Machine-learning estimates, not calculations

Compound & Symmetry & System & Functional & Remark & (+7/+5) level measured from the valence band maximum [eV] \\
\hline
monoclinic HfO2 & P21/c & Se replacing an O atom beside a Lu_Hf substitution & surrogate HSE06 & shallow levels aren't counted & 0.49 \\